Properties predicted by machine learning for materials that may not exist (not simulated directly)

* tetragonal Zr₃GeO₈ (001) covered by monoclinic HfZrO₄ (001) [ferroelectric hafnia (100)]: ML-r2SCAN+rVV10 with HSE06 band edges valence-band offset (film minus the substrate) 0.22 eV
* cubic CeO₂ (110) covered by tetragonal Sr₂TiO₄ (001): ML-r2SCAN+rVV10 with HSE06 band edges valence-band offset (film minus the substrate) 0.35 eV
* Pna21 BeSiN2(010) on Cmc21 Si2N2O(010): ML-r2SCAN+rVV10 with HSE06 band edges valence-band offset (film minus the substrate) -0.01 eV
* rhombohedral Sb₂Te₂Se (0001) covered by cubic K₂S (111), fit 2: ML-r2SCAN+rVV10 with HSE06 band edges valence-band offset (film minus the substrate) -0.06 eV
* rhombohedral RbTmS₂ (101̄4) covered by monoclinic AlNbO₄ (110): ML-r2SCAN+rVV10 with HSE06 band edges (remark: 4f levels left out) valence-band offset (film minus the substrate) -2.40 eV
* tetragonal Cu₂ZnSnS₄ (100) covered by tetragonal ScVO₄ (110): ML-r2SCAN+rVV10 with HSE06 band edges valence-band offset (film minus the substrate) -2.82 eV
* rhombohedral Bi₂GeTe₄ (0001) covered by rhombohedral NaYS₂ (0001): ML-r2SCAN+rVV10 with HSE06 band edges valence-band offset (film minus the substrate) 0.29 eV
* P4/nmm AcOBr(001) on P4/nmm SrHCl(001): ML-r2SCAN+rVV10 with HSE06 band edges valence-band offset (film minus the substrate) -0.62 eV
* Fm-3m Ba2MgWO6(111) on Fddd Ag2SO4(001): ML-r2SCAN+rVV10 with HSE06 band edges valence-band offset (film minus the substrate) -0.06 eV
* rhombohedral RbDyS₂ (0001) covered by tetragonal Ba₂OTe (001): ML-r2SCAN+rVV10 with HSE06 band edges (remark: 4f levels left out) valence-band offset (film minus the substrate) -1.81 eV
* Fm-3m SrF2(110) on F-43m GaSb(100), fit 2: ML-r2SCAN+rVV10 with HSE06 band edges valence-band offset (film minus the substrate) -6.23 eV
* Pm-3m KHgF3(110) on Fd-3m Si(110), fit 2: ML-r2SCAN+rVV10 with HSE06 band edges valence-band offset (film minus the substrate) -1.53 eV
* Fm-3m Na2S(110) on Pnma Ca2Si(100): ML-r2SCAN+rVV10 with HSE06 band edges valence-band offset (film minus the substrate) -3.05 eV
* cubic MgO (100) covered by tetragonal Cu₂CdGeTe₄ (001), fit 2: ML-r2SCAN+rVV10 with HSE06 band edges valence-band offset (film minus the substrate) 2.23 eV
* cubic Ge (100) covered by trigonal BeF₂ (101̄0): ML-r2SCAN+rVV10 with HSE06 band edges valence-band offset (film minus the substrate) -7.07 eV
* orthorhombic InS (010) covered by tetragonal TeO₂ (101): ML-r2SCAN+rVV10 with HSE06 band edges valence-band offset (film minus the substrate) -1.41 eV
* cubic GaAs (100) covered by cubic NaBr (100), fit 4: ML-r2SCAN+rVV10 with HSE06 band edges valence-band offset (film minus the substrate) -2.86 eV
* Fm-3m NaF(100) on R-3c Al2O3(01-12): ML-r2SCAN+rVV10 with HSE06 band edges valence-band offset (film minus the substrate) -2.99 eV
* F-43m CdS(110) on Fm-3m CaTe(100): ML-r2SCAN+rVV10 with HSE06 band edges valence-band offset (film minus the substrate) -1.07 eV
* Pmn21 Ag3PS4(010) on Fm-3m SrS(100): ML-r2SCAN+rVV10 with HSE06 band edges valence-band offset (film minus the substrate) 0.20 eV
* Fm-3m NaBr(110) on Pbam Bi2Al4O9(010): ML-r2SCAN+rVV10 with HSE06 band edges valence-band offset (film minus the substrate) 0.07 eV
* hexagonal BN (0001) covered by tetragonal AlGaAs₂ (100) [zincblende (110)]: ML-r2SCAN+rVV10 with HSE06 band edges valence-band offset (film minus the substrate) 1.44 eV
* P63mc GaN(11-20) on R-3 MgPSe3(0001): ML-r2SCAN+rVV10 with HSE06 band edges valence-band offset (film minus the substrate) 0.48 eV
* trigonal Pr₂O₃ (0001) covered by orthorhombic AgCu₂PS₄ (010): ML-r2SCAN+rVV10 with HSE06 band edges (remark: 4f levels left out) valence-band offset (film minus the substrate) 1.28 eV
* hexagonal InN (112̄0) covered by cubic Na₂Se (111): ML-r2SCAN+rVV10 with HSE06 band edges valence-band offset (film minus the substrate) -0.63 eV
* cubic Si (100) covered by tetragonal BaCu₂O₂ (001): ML-r2SCAN+rVV10 with HSE06 band edges valence-band offset (film minus the substrate) -1.16 eV
* F-43m BeTe(100) on F-43m GaSb(100): ML-r2SCAN+rVV10 with HSE06 band edges valence-band offset (film minus the substrate) -0.69 eV
* I4/mmm SrO2(001) on Ia-3 Y2O3(110): ML-r2SCAN+rVV10 with HSE06 band edges valence-band offset (film minus the substrate) 0.39 eV
* P4/nmm AgLaOS(001) on Pm-3m PbTiO3(100): ML-r2SCAN+rVV10 with HSE06 band edges valence-band offset (film minus the substrate) 0.84 eV
* monoclinic TaON (100) covered by rhombohedral TeO₃ (112̄0): ML-r2SCAN+rVV10 with HSE06 band edges valence-band offset (film minus the substrate) -1.70 eV
* tetragonal HgCdTe₂ (100) [zincblende (110)] covered by cubic Ar (110): ML-r2SCAN+rVV10 with HSE06 band edges valence-band offset (film minus the substrate) -5.78 eV
* monoclinic Lu₂WO₆ (100) covered by cubic ZnTe (110): ML-r2SCAN+rVV10 with HSE06 band edges valence-band offset (film minus the substrate) 3.23 eV